Surrogate-model predictions (not simulated directly):

[ML-r2SCAN] EuZnIn₃ (No. 107): K_0 = 51 GPa
[ML-r²SCAN+rVV10 with HSE06 band edges] orthorhombic GaO₂H(100)/orthorhombic Ba₂ZnSb₂(110) interface: valence band offset E_v(GaO₂H) − E_v(Ba₂ZnSb₂) = -5.2 eV
[ML-r²SCAN+U+rVV10] Ca₂MnWO₆ (No. 146), (112̄0) surface: VBM depth below vacuum = 5.4 eV
[ML-r²SCAN+rVV10] amorphous Si₂₅.₅Al₁₃.₇O₃₉.₅N₂₁.₃ (remark: a learned potential made the glass): formation energy E_f = -2.3 eV per atom
[ML-HSE06] Rb₂CrBr₃ (No. 1), (110) surface, from the bulk band edges: VBM depth below vacuum = 3.9 eV
[ML-r²SCAN+rVV10] Tl(0001) on Al-ended Ta2AlC(0001) (211 MAX structure) (remark: this method failed a lab check): W_sep = 1.5 J/m^2
[ML-r²SCAN+rVV10] ordered CaBrCl (No. 12), (100) surface: VBM depth below vacuum = 7.8 eV
[ML-r2SCAN] Pd14AgZn (Amm2): K_0 = 173 GPa
[ML-HSE06] Pb₂HfTcO₆ (No. 14): predicted band gap = 2.4 eV
[an ML model of a dielectric-dependent hybrid + SOC] K0.5Ag0.5TaO3/BiScO3 on PrScO3(001) (remark: this method failed a lab check): conduction band offset E_c(BiScO₃) − E_c(K₀.₅Ag₀.₅TaO₃) = 0.5 eV
[ML-r2SCAN] IrPtW₆ (No. 15): shear elastic modulus = 158 GPa
[ML-r²SCAN with HSE06 band edges] Zn4P6N12S (I-43m), N on Zn's site (remark: further charges may be stable): (-1/0) CTL above the VBM = 2.3 eV
[ML-r²SCAN+rVV10] monolayer TiS3 on NbC(100): rigid work of separation = 0.8 J/m^2
[ML-r²SCAN, quasi-harmonic to first order] AlNpO₄ (No. 167): average linear CTE at room temperature (r2SCAN) = 6 ×10⁻⁶ K⁻¹
[ML-r²SCAN+rVV10] Ti₃Al₅ (No. 123), (113) surface: vacuum work function = 4.4 eV
[ML-r2SCAN] Sr₂MgSc₂Zn₁₆Pt₈ (No. 62): ΔH_f = -0.6 eV per atom